CaGeO$_{12}$S$_{3}$ [R3c] was studied in ML-DFT-r2SCAN, where its electron DOS mass m$_{de}$ equals 0.52 m0.
Within ML-DFT-r2SCAN, As$_{2}$KO$_{8}$Ti [C2/c] is found to have an electron DOS mass m$_{de}$ of 4.8 m0.
Cl$_{6}$IRu [C2/c] was studied in ML-r2SCAN+rVV10, where its electron DOS mass m$_{de}$ equals 9.4 m0.
Br$_{5}$KTh [C2/c] was studied in ML-r2SCAN+U, where its electron DOS mass m$_{de}$ equals 24.8 m0.